At the ML-HSE06 hybrid DFT level, interstitial Al in LiAlGe (F-43m) (remark: further charges may be stable) shows a transition level ε(+/0) measured from the VBM of 0.3 eV.
According to ML-HSE06 hybrid DFT, the point defect P$_{O}$ in BaO$_2$ (I4/mmm, #139) (remark: further charges may be stable) has a transition level ε(+/0) measured from the VBM of 1.7 eV.
According to ML-r2SCAN with HSE06 band edges, the point defect Va$_{N}$ in AlN (Pm$\bar{3}$n, #223) (remark: further charges may be stable) has a transition level ε(+/0) measured from the VBM of 3.8 eV.
According to ML-HSE06 hybrid DFT, the point defect Zn$_{Mg}$ in Nb$_2$MgO$_6$ (Cccm, #66) (remark: further charges may be stable) has a transition level ε(+/0) measured from the VBM of 1.0 eV.
At the ML-HSE06 hybrid DFT level, the point defect Fe$_{Na}$ in TaLi$_6$Na$_5$S$_8$ (P$\bar{4}$3m, #215) (remark: further charges may be stable) shows a transition level ε(+/0) measured from the VBM of 2.5 eV.
According to ML-r2SCAN with HSE06 band edges, the point defect N$_{i}$ in AlBa$_6$N$_5$ (P6$_3$/mcm, #193) (remark: further charges may be stable) has a transition level ε(+/0) measured from the VBM of 1.0 eV.
At the ML-r2SCAN with HSE06 band edges level, Mn on Cr's site in Sr9Ca3Cr4N16 (Pbca) (remark: further charges may be stable) shows a transition level ε(+/0) measured from the VBM of 1.2 eV.
According to ML-r2SCAN with HSE06 band edges, the point defect Va$_{N}$ in Ni$_3$Zr$_5$CN$_{10}$ (P$\bar{3}$m1, #164) (remark: further charges may be stable) has a transition level ε(+/0) measured from the VBM of 1.8 eV.
At the ML-HSE06 hybrid DFT level, the point defect P$_{Sc}$ in ScGaP$_2$ (P$\bar{4}$m2, #115) (remark: further charges may be stable) shows a transition level ε(+/0) measured from the VBM of 1.1 eV.
At the ML-r2SCAN with HSE06 band edges level, the point defect Cd$_{Ag}$ in Ag$_2$SO$_3$ (P2$_1$/c, #14) (remark: further charges may be stable) shows a transition level ε(+/0) measured from the VBM of 2.3 eV.
At the ML-r2SCAN with HSE06 band edges level, the point defect N$_{O}$ in TaLi$_5$O$_5$ (C2/m, #12) (remark: further charges may be stable) shows a transition level ε(+/0) measured from the VBM of 1.3 eV.
At the ML-r2SCAN with HSE06 band edges level, the point defect Lu$_{i}$ in Lu$_2$O$_3$ (C2/m, #12) (remark: further charges may be stable) shows a transition level ε(+/0) measured from the VBM of 5.2 eV.
According to ML-HSE06 hybrid DFT, Al on Zn's site in CsTbZnSe3 (Cmcm) (remark: further charges may be stable; 4f levels left out) has a transition level ε(+/0) measured from the VBM of 2.7 eV.
At the ML-r2SCAN with HSE06 band edges level, N on O's site in RbOH·H2O (Cmc21) (remark: further charges may be stable) shows a transition level ε(+/0) measured from the VBM of 1.6 eV.
At the ML-DD-RSH-CAM level, the point defect Ge$_{Cd}$ in CdGeAs$_2$ (I$\bar{4}$2d, #122) (remark: further charges may be stable) shows a transition level ε(+/0) measured from the VBM of 0.5 eV.
According to ML-r2SCAN with HSE06 band edges, the point defect Si$_{Ga}$ in Ga$_2$Ag$_2$SeS$_3$ (C2, #5) (remark: further charges may be stable) has a transition level ε(+/0) measured from the VBM of 2.0 eV.
At the ML-r2SCAN with HSE06 band edges level, the point defect O$_{i}$ in K$_2$GaB$_5$O$_{10}$·4H$_2$O (C222$_1$, #20) (remark: further charges may be stable) shows a transition level ε(+/0) measured from the VBM of 1.4 eV.
At the ML-r2SCAN with HSE06 band edges level, the point defect O$_{i}$ in Sc$_2$O$_3$ (Ia$\bar{3}$, #206) (remark: further charges may be stable) shows a transition level ε(+/0) measured from the VBM of 0.9 eV.
According to ML-HSE06 hybrid DFT, the point defect Cu$_{i}$ in antifluorite Na$_2$O (remark: further charges may be stable) has a transition level ε(+/0) measured from the VBM of 3.5 eV.
According to ML-r2SCAN+rVV10 with HSE06 band edges, the point defect Sr$_{Ag}$ in AgCsO (I4/mmm, #139) (remark: further charges may be stable) has a transition level ε(+/0) measured from the VBM of 2.4 eV.
At the ML-HSE06 hybrid DFT level, the point defect N$_{O}$ in TiAl$_2$BaO$_6$ (C2/c, #15) (remark: further charges may be stable) shows a transition level ε(+/0) measured from the VBM of 1.4 eV.
At the ML-HSE06 hybrid DFT level, the point defect H$_{i}$ in In$_2$AsP (R3m, #160) (remark: further charges may be stable) shows a transition level ε(+/0) measured from the VBM of 0.8 eV.
At the ML-r2SCAN with HSE06 band edges level, the point defect O$_{i}$ in HfAs$_2$O$_7$ (Pa$\bar{3}$, #205) (remark: further charges may be stable) shows a transition level ε(+/0) measured from the VBM of 1.9 eV.
According to ML-r2SCAN+rVV10 with HSE06 band edges, As vacancy in InAl2As3 (Cc) (remark: further charges may be stable) has a transition level ε(+/0) measured from the VBM of 0.9 eV.
At the ML-DD-RSH-CAM level, the point defect Mo$_{V}$ in VK$_3$O$_3$S (P2$_1$/m, #11) (remark: further charges may be stable) shows a transition level ε(+/0) measured from the VBM of 3.9 eV.
According to ML-r2SCAN+rVV10 with HSE06 band edges, the point defect Pr$_{i}$ in Nd$_3$PrN$_4$ (C2/m, #12) (remark: further charges may be stable; 4f levels left out) has a transition level ε(+/0) measured from the VBM of 0.7 eV.
According to ML-r2SCAN with HSE06 band edges, the point defect Zr$_{Dy}$ in Pr$_2$DyO$_4$F (P4/mmm, #123) (remark: further charges may be stable; 4f levels left out) has a transition level ε(+/0) measured from the VBM of 4.5 eV.
At the ML-r2SCAN with HSE06 band edges level, Tm on Ag's site in AgMgH3 (Cm) (remark: further charges may be stable; 4f levels left out) shows a transition level ε(+/0) measured from the VBM of 2.3 eV.
At the ML-r2SCAN with HSE06 band edges level, the point defect Ge$_{O}$ in TcGeS$_2$O$_2$ (I4$_1$md, #109) (remark: further charges may be stable) shows a transition level ε(+/0) measured from the VBM of 0.8 eV.
At the ML-HSE06 hybrid DFT level, a Ta-on-Cs antisite defect in CsTaS3 (No. 62) (remark: further charges may be stable) shows a transition level ε(+/0) measured from the VBM of 1.7 eV.
According to ML-HSE06 hybrid DFT, the point defect Tm$_{Ca}$ in PtZrCa$_2$O$_6$ (R3m, #160) (remark: further charges may be stable; 4f levels left out) has a transition level ε(+/0) measured from the VBM of 2.6 eV.
At the ML-DD-RSH-CAM level, the point defect Va$_{S}$ in NbBa$_3$NaS$_6$ (R$\bar{3}$c, #167) (remark: further charges may be stable) shows a transition level ε(+/0) measured from the VBM of 2.2 eV.